compound  space group  case  theory  remark  result
Sr(SH)Br  P6_3mc, hexagonal  -  ML-hybrid DFT (HSE06)  -  estimated electronic band gap 5.20 eV
K3Na3(BO3)2  P2_12_12_1, orthorhombic  -  ML-hybrid DFT (HSE06)  -  high-frequency dielectric constant ε∞ 2.34
Sr2Cd2Sb3  C2/m  -  ML-r²SCAN+rVV10  -  effective mass of a hole (m*h) 0.318 m_e
Be7GeN6  P4_2/nnm, tetragonal  -  ML-DD-RSH-CAM  -  estimated electronic band gap 5.24 eV
Ni2AgIn2  P4/mbm, tetragonal  -  ML-DFT (r2SCAN)  -  unscreened plasma frequency 5.04 eV
CsSn  Immm, orthorhombic  -  ML-r²SCAN+rVV10  -  heat of formation -0.34 eV per atom
NiGe/GaN(000-1) interface  -  -  ML-DFT (r2SCAN)  -  interfacial energy σ 1.70 J m⁻²
Ba8InSn2  P-1, triclinic  -  ML-DFT (r2SCAN)  -  estimated electronic band gap 0.00 eV
single-layer WS2 on a NiSi2(110) electrode  -  -  ML-r²SCAN+rVV10 with HSE06 band edges  this method failed a lab check  n-type Schottky barrier 1.01 eV
K5RbF6  C2/m, monoclinic  -  ML-hybrid DFT (HSE06)  -  estimated electronic band gap 8.17 eV
MgSc2TeO6  C2/m  (201) surface, from the bulk band edges  ML-DFT (r2SCAN)  -  VBM depth below vacuum 5.37 eV
SrMg3Zn2  Cmcm  -  ML-DFT (r2SCAN)  -  B0 37.1 GPa
Zr4Nb2MoN6  C2/m, monoclinic  -  ML-DFT (r2SCAN)  -  heat of formation -1.52 eV per atom
GeSnTe3  P-31m, trigonal  neutral Te vacancy (V_Te), Te-rich regime  ML-r²SCAN+D4  -  E_f 0.97 eV
R-3m Sb2Te2Se(0001) on P4/nmm BiOBr(001)  -  -  ML-r²SCAN+rVV10 with HSE06 band edges  -  valence band offset Ev(Sb2Te2Se) − Ev(BiOBr) 3.02 eV
Ra5Ta4O15  P-3m1  -  ML-DFT (r2SCAN)  -  αV/3 at 300 K 11.3 ×10⁻⁶ K⁻¹